# A fitted model's guesses for known or invented materials

We ran ML-r²SCAN on Y2Mg3Zn3 (space group Pm) and found that its plasma frequency is 3.7 eV.